Calculated results with some random noise added

{"compound": "monoclinic HfO2", "system": "nearest-neighbor pair of a fluorine interstitial and lanthanum at a hafnium site", "method": "approximate HSE06", "remark": "the host may rearrange around La_Hf–F_i(0); the host may rearrange around F_i(0); F_i can rearrange into a lower defect", "binding energy for all-neutral constituents [eV]": 2.24}
{"compound": "HfZrO4", "space_group": "Pc", "system": "Al on the Zr site next to La on the Hf site, an ordered alloy", "method": "approximate HSE06", "remark": "the host may rearrange around Al_Zr–La_Hf(+2); the host may rearrange around Al_Zr(+1); the host may rearrange around La_Hf(+1)", "binding energy (positive if they attract) (Al_Zr(+1) + La_Hf(+1) → Al_Zr–La_Hf(+2)) [eV]": 1.27}